Machine-learning estimates, not calculations

ML-predicted r2SCAN+rVV10 predicts that P-3m1 Ta2C(10-10) on P3121 IrGe4(10-11) has a work of separation of 3.74 J/m².